ML estimates for materials that may not exist.

According to ML-DFT (r2SCAN), L21 GaFeNi2 has a plasma frequency of 6.45 eV.

At the ML-DFT (r2SCAN) level, V4WB2P2 (space group R3) shows a plasma frequency of 2.96 eV.

According to ML-DFT (r2SCAN), BaMgCo2Ge2 (space group P-3m1) has a plasma frequency of 2.86 eV.

At the ML-r2SCAN+rVV10 level, TbLa2Ca9P3 (space group P3m1) shows a plasma frequency of 1.31 eV.

According to ML-DFT (r2SCAN), Mn2Ti8La3S20 (space group P-3m1) has a plasma frequency of 1.29 eV.

According to ML-DFT (r2SCAN), Ca3MnAl4Si3Ge (space group Immm) has a plasma frequency of 2.51 eV.

According to ML-r2SCAN, from the Fermi surface, Ca5Ni17Se8 (space group Amm2) has a mean plasma frequency of 1.71 eV.

According to ML-DFT (r2SCAN), BaLaSi2Ni2Ge2 (space group P4/mmm) has a plasma frequency of 3.91 eV.

At the ML-DFT (r2SCAN) level, LaNi2Ge (space group R-3m) shows a plasma frequency of 4.93 eV.

According to ML-DFT (r2SCAN), Ag3NiZn2Al2 (space group P3m1) has a plasma frequency of 6.54 eV.

According to ML-DFT (r2SCAN), Nb2ZrN2 (space group Immm) has a plasma frequency of 5.28 eV.

According to ML-DFT (r2SCAN), Ga4AgPt3La2 (space group P-4m2) has a plasma frequency of 4.33 eV.

At the ML-DFT (r2SCAN) level, Ni3Mg2Sn2 (space group R3m) shows a plasma frequency of 5.34 eV.

At the ML-DFT (r2SCAN) level, Sn4ScNi3La2 (space group P-4m2) shows a plasma frequency of 3.13 eV.

At the ML-DFT (r2SCAN) level, SnNi5La12 (space group R-3) shows a plasma frequency of 1.74 eV.

According to ML-DFT (r2SCAN), RuBa3P3 (space group P1) has a plasma frequency of 1.08 eV.

At the ML-DFT (r2SCAN) level, Ag3Po2 (space group P21/m) shows a plasma frequency of 3.20 eV.

At the ML-r2SCAN+rVV10 level, ZnY6Te3O2 (space group C2/m) shows a plasma frequency of 2.42 eV.

According to ML-DFT (r2SCAN), Fe9La2Si6 (space group P6/mmm) has a plasma frequency of 1.78 eV.

According to ML-DFT (r2SCAN), Zr2Ni3Rh3 (space group Pmmm) has a plasma frequency of 4.28 eV.

At the ML-DFT (r2SCAN) level, Ga5RhNi4 (space group P4/mmm) shows a plasma frequency of 5.94 eV.

According to ML-DFT (r2SCAN), AlPd8Zr3 (space group R3m) has a plasma frequency of 2.76 eV.

At the ML-DFT (r2SCAN) level, RhPt16Pd16Cd3 (space group P3m1) shows a plasma frequency of 4.44 eV.

According to ML-DFT (r2SCAN), La2Co3Ge (space group R-3m) has a plasma frequency of 3.15 eV.